Surrogate-model predictions

- Mo2C(010) (Pbcn)/MgSb2O6(101) (P4_2/mnm) stack: estimated r2SCAN+rVV10 (remark: this method failed a lab check: work of separation) interfacial work of separation 2.8 J/m2
- 4H SiC(10-10) on R-3m RbErO2(0001): estimated r2SCAN+rVV10 interfacial work of separation 0.5 J/m2
- P63/mmc InGaO3(11-20) on I-42d CdSiAs2(101): estimated r2SCAN+rVV10 interfacial work of separation 0.8 J/m2
- BiFeO3(11-20) (R3c)/LaRhO3(001) (Pnma) stack: estimated r2SCAN+rVV10 interfacial work of separation 2.7 J/m2
- Sr(111) on Co-ended CoSi(111) (FeSi structure): estimated r2SCAN+rVV10 (remark: this method has passed no lab check, and failed one on pairs that react) interfacial work of separation 2.2 J/m2
- V3Sn(110) (Pm-3n)/Pt3Te4(0001) (R-3m) stack: estimated r2SCAN+rVV10 interfacial work of separation 3 J/m2
- BaNbO3(111) (Pm-3m)/Cu(111) (Fm-3m) stack: estimated r2SCAN+rVV10 interfacial work of separation 2.4 J/m2
- Ru5Si3(010) (Pbam)/NbRh3(100) (Pm-3m) stack: estimated r2SCAN+rVV10 interfacial work of separation 4.8 J/m2
- P63/mmc TiSe(10-10) on R-3m As(0001): estimated r2SCAN+rVV10 interfacial work of separation 0.3 J/m2
- Ti(0001) on Al-ended AlB2(0001) (aluminium diboride structure): estimated r2SCAN+rVV10 (remark: this method has passed no lab check, and failed one on pairs that react) interfacial work of separation 4.2 J/m2
- TaSb2(20-1) (C2/m)/NbN(10-11) (P-6m2) stack: estimated r2SCAN+rVV10 interfacial work of separation 2.6 J/m2
- Y3Ge4(001) (Cmcm)/Re(10-10) (P6_3/mmc) stack: estimated r2SCAN+rVV10 interfacial work of separation 3.2 J/m2
- CuPd(110) on β-silicon nitride-type Si3N4(0001): estimated r2SCAN+rVV10 (remark: this method failed its lab check) interfacial work of separation 1.9 J/m2
- LaRh2(100) (Fd-3m)/PdCu3(100) (Pm-3m) stack: estimated r2SCAN+rVV10 interfacial work of separation 3.4 J/m2
- P63/mmc Be(0001) on I4/mcm Ta2B(101): estimated r2SCAN+rVV10 interfacial work of separation 4.6 J/m2
- Th(110) (Fm-3m)/Pd20Te7(11-20) (R-3) stack: estimated r2SCAN+rVV10 interfacial work of separation 3.7 J/m2